## Cd(0001)–single-layer GaSe interface
ML-r2SCAN+rVV10 with HSE06 band edges results
remark: this method failed a lab check
Schottky barrier to the conduction band: 0.51 eV

## MnTiF6 (R-3), (0001) surface, from the bulk band edges
ML-r2SCAN+U results
IP: 8.08 eV

## IrO2(110)–single-layer WSSe (Se side down) interface
ML-r2SCAN+rVV10 results
Wad (unrelaxed): 0.51 J m⁻²

## stack with a mixed oxide of neodymium (50%) and lithium (50%) between amorphous SiO2 and amorphous HfO2
ML-r²SCAN results
remark: a learned potential made the glass; this method failed a lab check; the HfO2 is largely crystalline
change in threshold voltage: -0.751 V

## Mg2FeIr2 (P4/nmm), (001) surface
ML-RPBE results
adsorption energy of atomic hydrogen at the GGA-RPBE level: -0.19 eV

## Al0.875Ga0.125As0.5Sb0.5/GaAs heterojunction (substrate: In0.625Al0.375As(001))
ML-HSE06 + spin-orbit coupling results
remark: this method failed a lab check
VBO (first layer − the second layer): -0.23 eV

## glassy Si0.5Al0.28Sr0.22O1.172N0.312
ML-r²SCAN results
remark: a learned potential made the glass
predicted Eg including tail states: 3.50 eV

## Ge2TeSe (R3m, #160), O dopant on a Se site (O_Se)
ML-r2SCAN+rVV10 with HSE06 band edges results
remark: further charges may be stable
(0/−1) acceptor level above the valence band: 0.24 eV